Estimated by a model fitted to DFT

| Crystal | Theory | Remark | Work of separation [J/m²] |
|---|---|---|---|
| TiO2(100) [P4_2/mnm]/orthorhombic FeSe2(010) interface | ML-predicted r2SCAN+rVV10 | - | 0.89 |
| orthorhombic V3B4(001)/hexagonal NbN(10-10) interface | ML-predicted r2SCAN+rVV10 | - | 5.37 |
| α-Al(111)/cubic HfW2(100) interface | ML-predicted r2SCAN+rVV10 | - | 4.74 |
| tetragonal MgH2(101)/cubic SrS(100) interface | ML-predicted r2SCAN+rVV10 | - | 0.68 |
| bct Pa(110)/cubic Li2AgSb(100) interface | ML-predicted r2SCAN+rVV10 | this method failed a lab check: work of separation | 2.23 |
| R-3m As(0001) on P63/mcm Zr5Al3C(10-11) | ML-predicted r2SCAN+rVV10 | - | 2.42 |
| Fm-3m Ni(110) on Pnnm PtGe2(110) | ML-predicted r2SCAN+rVV10 | - | 3.48 |
| cubic Ca(111)/orthorhombic YGe(111) interface | ML-predicted r2SCAN+rVV10 | - | 1.42 |